Values estimated by a neural network (not simulated directly).

Task: estimate the ML-r2SCAN+rVV10 result for the trigonal La<sub>2</sub>LiS<sub>3</sub> (10-10) surface (P-3m1, no. 164).
Answer: work function 2.90 eV

Task: estimate the ML-r2SCAN with HSE06 band edges result for F replacing O (F<sub>O</sub>) in orthorhombic Mo<sub>3</sub>Al<sub>2</sub>O<sub>12</sub> (remark: further charges may be stable).
Answer: transition level above valence band (0/-1) 5.30 eV